A fitted model's guesses for possibly hypothetical materials.

[ML-r²SCAN] Co2Te2RhS2 in No. 227: R(650 nm) = 52.0 %